Si14H14N4O4Zn (space group Cc)
functional: ML-r2SCAN+rVV10
electron band mass: 2.6 m₀

Mg₂Si₁₅P₂S (space group P4̄m2)
functional: ML-HSE06 with spin-orbit coupling where it matters, over all directions
electron band mass: 0.3 m₀

RbPbVO4 (space group P21/m)
functional: ML-r2SCAN
electron band mass: 3 m₀

Dy₇O₉F₃ (space group R3)
functional: ML-r2SCAN
electron band mass: 0.6 m₀

TlTbTe₂ (space group R3̄m)
functional: ML-r2SCAN+rVV10
electron band mass: 0.6 m₀

CuInO3 (space group P-1)
functional: ML-r2SCAN+U
electron band mass: 2.7 m₀

HgIn₂SnP₄ (space group I4̄2m)
functional: ML-r2SCAN+rVV10
electron band mass: 0.06 m₀

ordered In₀.₇₅Ga₀.₂₅Te (space group P31m)
functional: ML-r2SCAN+rVV10
electron band mass: 0.26 m₀

LiAc₄AuO₈ (space group Cmmm)
functional: ML-r2SCAN
electron band mass: 1.0 m₀

Sr4La2Hf3Ta2N12 (space group Imma)
functional: ML-r2SCAN
electron band mass: 0.4 m₀

C₁₆H₁₈Br₂Sn (space group P2₁)
functional: ML-r2SCAN+rVV10
electron band mass: 4 m₀

C₁₈H₈Ag₃N₃O₃ (space group C2/c)
functional: ML-HSE06 with spin-orbit coupling where it matters, over all directions
electron band mass: 3 m₀

KSbGe2S6 (space group P21)
functional: ML-r2SCAN
electron band mass: 1.3 m₀

SrRh₂O₄ (space group P2/c)
functional: ML-r2SCAN
electron band mass: 1.7 m₀

ordered Ba₂Ca₃PbSe₅.₅S₀.₅ (space group P1)
functional: ML-r2SCAN+rVV10
electron band mass: 0.6 m₀

KBeYTe₃ (space group P2₁/m)
functional: ML-r2SCAN+rVV10
electron band mass: 0.5 m₀